Estimated by a model fitted to DFT

F-43m GaAs(110) on I-42d MgSiAs2(110) by ML-predicted r2SCAN+rVV10 -> ideal work of separation 0.91 J m⁻²
SrCeN₂(101̄4) on Cu₂ZnGeS₄(001) by ML-predicted r2SCAN+rVV10 -> ideal work of separation 1.43 J m⁻²
ZrN(100) on BaSnF₆(101̄0) by ML-predicted r2SCAN+rVV10 (remark: this method failed a lab check: work of separation) -> ideal work of separation 1.46 J m⁻²
Cu$_{3}$Al(100) (Pmmn) grown on LiTl(100) (Pm-3m) by ML-predicted r2SCAN+rVV10 -> ideal work of separation 1.65 J m⁻²
Fm-3m LaS(100) on Pnma Sr2Ge(001) by ML-predicted r2SCAN+rVV10 (remark: this method failed a lab check: work of separation) -> ideal work of separation 0.82 J m⁻²
IrGe(001) (Pnma) grown on MgCN$_{2}$(11-20) (R-3m) by ML-predicted r2SCAN+rVV10 (remark: this method failed a lab check: work of separation) -> ideal work of separation 0.74 J m⁻²
V$_{3}$Sn(110) (Pm-3n) grown on AlAs(110) (F-43m) by ML-predicted r2SCAN+rVV10 (remark: this method failed a lab check: work of separation) -> ideal work of separation 3.17 J m⁻²
Ni$_{3}$Si(100) (Pm-3m) grown on ErMg(100) (Pm-3m) by ML-predicted r2SCAN+rVV10 -> ideal work of separation 3.9 J m⁻²
LiBr(100) (Fm-3m) grown on CaCl$_{2}$(110) (Pnnm) by ML-predicted r2SCAN+rVV10 -> ideal work of separation 0.36 J m⁻²
ScB$_{12}$(110) (Fm-3m) grown on SbI$_{3}$(01-12) (R-3) by ML-predicted r2SCAN+rVV10 (remark: this method failed a lab check: work of separation) -> ideal work of separation 1.31 J m⁻²
Fm-3m Cu(100) on Pnma NaMgF3(101) by ML-predicted r2SCAN+rVV10 (remark: this method failed a lab check: work of separation) -> ideal work of separation 0.54 J m⁻²
ScAl$_{3}$(111) (Pm-3m) grown on TmIn$_{3}$(111) (Pm-3m) by ML-predicted r2SCAN+rVV10 -> ideal work of separation 1.88 J m⁻²
Ti$_{3}$AlC(100) (Pm-3m) grown on CoAl$_{2}$O$_{4}$(100) (Fd-3m) by ML-predicted r2SCAN+rVV10 (remark: this method failed a lab check: work of separation) -> ideal work of separation 3.24 J m⁻²
Sr(10-11) (P6$_{3}$/mmc) grown on Ir(100) (Fm-3m) by ML-predicted r2SCAN+rVV10 -> ideal work of separation 3.21 J m⁻²
Mg(0001) (P6$_{3}$/mmc) grown on CaTa$_{4}$O$_{11}$(11-20) (P6$_{3}$22) by ML-predicted r2SCAN+rVV10 (remark: this method failed a lab check: work of separation) -> ideal work of separation 1.43 J m⁻²
I-42m Ag2ZnSnS4(110) on P21/c HfO2(111) by ML-predicted r2SCAN+rVV10 -> ideal work of separation 0.83 J m⁻²